* TaGa2O5 (I4/m, no. 87), O-site vacancy (VO): ML-DD-RSH-CAM (remark: further charges may be stable) ε(0/1+) − E_v 2.4 eV
* Li2KSbS4 (I-42m, no. 121), K-on-Li antisite (KLi): ML-r²SCAN with HSE06 band edges (remark: further charges may be stable) ε(0/1+) − E_v 0.5 eV
* ZnBa2N2 (I4/mmm, no. 139), H in an interstitial position (H_i): ML-hybrid DFT (HSE06) (remark: further charges may be stable) ε(0/1+) − E_v 1.3 eV
* Bi2CaO4 (Fddd, no. 70), O-on-Bi antisite (OBi): ML-hybrid DFT (HSE06) (remark: further charges may be stable) ε(0/1+) − E_v 0.8 eV
* CdAg2GeTe2Se2 (C2, no. 5), Sb atom occupying a Ge lattice site (SbGe): ML-hybrid DFT (HSE06) (remark: further charges may be stable) ε(0/1+) − E_v 0.6 eV
* wurtzite-derived WZn3N4, W interstitial (W_i): ML-r²SCAN with HSE06 band edges (remark: further charges may be stable) ε(0/1+) − E_v 2.7 eV
* Ni(SCN)2 (C2/m), N vacancy: ML-DD-RSH-CAM (remark: further charges may be stable) ε(0/1+) − E_v 1.9 eV
* GaP (F-43m), P on Ga's site: ML-r²SCAN with HSE06 band edges (remark: further charges may be stable) ε(0/1+) − E_v 1.3 eV
* SnAg2TeS2 (Imm2, no. 44), Sn-on-Ag antisite (SnAg): ML-r²SCAN+rVV10 with HSE06 band edges (remark: further charges may be stable) ε(0/1+) − E_v 0.9 eV
* silver tantalate (R-3c, no. 167), Cl atom occupying an O lattice site (ClO): ML-r²SCAN with HSE06 band edges (remark: further charges may be stable) ε(0/1+) − E_v 3.4 eV
* Cu2BaS2 (I4_1/amd, no. 141), Fe atom occupying a Cu lattice site (FeCu): ML-DD-RSH-CAM (remark: further charges may be stable) ε(0/1+) − E_v 1.9 eV
* SnSrTeO6 (P312, no. 149), F atom occupying an O lattice site (FO): ML-hybrid DFT (HSE06) (remark: further charges may be stable) ε(0/1+) − E_v 3.6 eV
* molybdenum(IV) selenide (P6_3/mmc, no. 194), F atom occupying a Se lattice site (FSe): ML-hybrid DFT (HSE06) (remark: further charges may be stable) ε(0/1+) − E_v 0.6 eV
* C2H6N4O (P2_1/c, no. 14), Cl atom occupying an O lattice site (ClO): ML-r²SCAN with HSE06 band edges (remark: further charges may be stable) ε(0/1+) − E_v 2.8 eV
* lanthanum aluminium oxide (Pnma, no. 62), Cl atom occupying an O lattice site (ClO): ML-hybrid DFT (HSE06) (remark: further charges may be stable) ε(0/1+) − E_v 5.6 eV
* BaZn2Si2O7 (Cmcm), P on Si's site: ML-hybrid DFT (HSE06) (remark: further charges may be stable) ε(0/1+) − E_v 5.0 eV
* C15H9NO4S (P-1), Zr on H's site: ML-hybrid DFT (HSE06) (remark: further charges may be stable) ε(0/1+) − E_v 1.9 eV
* He2CaZrF6 (Fm-3m, no. 225), C atom occupying a Ca lattice site (CCa): ML-hybrid DFT (HSE06) (remark: further charges may be stable) ε(0/1+) − E_v 4.7 eV
* TaBiO4 (C2/m), interstitial Bi: ML-r²SCAN with HSE06 band edges (remark: further charges may be stable) ε(0/1+) − E_v 3.2 eV
* CaTaGaSe2O10 (C2/c), Ga on Ca's site: ML-r²SCAN with HSE06 band edges (remark: further charges may be stable) ε(0/1+) − E_v 2.8 eV
* BaCoO2 (Cmcm), N on O's site: ML-hybrid DFT (HSE06) (remark: further charges may be stable) ε(0/1+) − E_v 0.4 eV
* Mg2Si2As3P (C2, no. 5), Si-site vacancy (VSi): ML-r²SCAN with HSE06 band edges (remark: further charges may be stable) ε(0/1+) − E_v 0.6 eV
* CdRbAs (P4/nmm, no. 129), Ba atom occupying a Rb lattice site (BaRb): ML-DD-RSH-CAM (remark: further charges may be stable) ε(0/1+) − E_v 0.8 eV
* TlVO(SO4)2 (P212121), Cl on O's site: ML-r²SCAN with HSE06 band edges (remark: further charges may be stable) ε(0/1+) − E_v 1.6 eV
* indium monoarsenide (P6_3mc, no. 186), O atom occupying an As lattice site (OAs): ML-DD-RSH-CAM (remark: further charges may be stable) ε(0/1+) − E_v 0.5 eV
* YVO4 (Cmcm), interstitial O: ML-hybrid DFT (HSE06) (remark: further charges may be stable) ε(0/1+) − E_v 1.6 eV
* CdAg2GeTe3Se (Cm, no. 8), In atom occupying a Cd lattice site (InCd): ML-DD-RSH-CAM (remark: further charges may be stable) ε(0/1+) − E_v 0.8 eV
* lanthanum indium oxide (Pnma, no. 62), O-site vacancy (VO): ML-r²SCAN with HSE06 band edges (remark: further charges may be stable) ε(0/1+) − E_v 2.9 eV
* diarsenic tritelluride (C2/m, no. 12), Cr atom occupying an As lattice site (CrAs): ML-DD-RSH-CAM (remark: further charges may be stable) ε(0/1+) − E_v 0.0 eV
* Al2Ag2Te3S (C2, no. 5), P atom occupying an Al lattice site (PAl): ML-hybrid DFT (HSE06) (remark: further charges may be stable) ε(0/1+) − E_v 0.8 eV
* CrTlCsO4 (P2_1/m, no. 11), Li in an interstitial position (Li_i): ML-r²SCAN with HSE06 band edges (remark: further charges may be stable) ε(0/1+) − E_v 2.7 eV
* Y3Se4O12F (P6_3, no. 173), Se interstitial (Se_i): ML-r²SCAN with HSE06 band edges (remark: further charges may be stable) ε(0/1+) − E_v 2.6 eV